# Predictions of a model fitted to DFT for possibly hypothetical materials (not simulated directly)

Q: What does ML-DFT (r2SCAN) give for hexagonal TaCoGa intermetallic (P-62m)?
A: The CIE 1976 lightness is 79.

Task: estimate the ML-DFT (r2SCAN) result for Ce3ZrSe2 (P-3m1).
Answer: CIE 1976 lightness 76

Q: What does ML-DFT (r2SCAN) give for monoclinic Y3Ni3Al8 intermetallic (C2/m)?
A: The CIE 1976 lightness is 78.

Task: estimate the ML-DFT (r2SCAN) result for monoclinic PbInGa2 intermetallic (P21/m).
Answer: CIE 1976 lightness 92

Q: What does ML-DFT (r2SCAN) give for Os9Ga4 (I4/m)?
A: The CIE 1976 lightness is 81.

Task: estimate the ML-DFT (r2SCAN) result for orthorhombic HfNb2As (hafnium niobium arsenide) (Cmcm).
Answer: CIE 1976 lightness 77

Task: estimate the ML-DFT (r2SCAN) result for tetragonal Ca5Y2O7 (calcium yttrium oxide) (I4/mmm).
Answer: CIE 1976 lightness 52

Q: What does ML-DFT (r2SCAN) give for tetragonal LaHfPd6 intermetallic (P4/mmm)?
A: The CIE 1976 lightness is 80.

Q: What does ML-DFT (r2SCAN) give for monoclinic Sc4AsTeS2 (P2/m)?
A: The CIE 1976 lightness is 61.

Task: estimate the ML-DFT (r2SCAN) result for hexagonal TiZn2Al intermetallic (P63/mmc).
Answer: CIE 1976 lightness 74

Q: What does ML-DFT (r2SCAN) give for monoclinic Ca3V4Ge18Ir6Rh18 (Pm)?
A: The CIE 1976 lightness is 77.

Task: estimate the ML-DFT (r2SCAN) result for monoclinic Y8RhZn2 intermetallic (C2/m).
Answer: CIE 1976 lightness 78

Task: estimate the ML-DFT (r2SCAN) result for tetragonal CaPtCu4Mn4 intermetallic (P4/mmm).
Answer: CIE 1976 lightness 79

Task: estimate the ML-DFT (r2SCAN) result for orthorhombic Rh5RuIn6 intermetallic (Immm).
Answer: CIE 1976 lightness 76

Q: What does ML-DFT (r2SCAN) give for rhombohedral Hf2IrAl3 intermetallic (R-3m)?
A: The CIE 1976 lightness is 78.

Q: What does ML-DFT (r2SCAN) give for tetragonal CaPd4In3 intermetallic (P4/mmm)?
A: The CIE 1976 lightness is 75.